Approximate values from a learned model for possibly hypothetical materials.

tetragonal Nd₃HoPd₄Pb₂ (P4/mbm); ML-r2SCAN; free-carrier plasma frequency: 3.17 eV
orthorhombic Sc₂Ni₂Ga (Immm); ML-r2SCAN; free-carrier plasma frequency: 4.10 eV
trigonal Y₃AgIn₂ (P3̄m1); ML-r2SCAN; free-carrier plasma frequency: 2.67 eV
rhombohedral La₆CoRh₂Zn (R3); ML-r2SCAN; free-carrier plasma frequency: 2.14 eV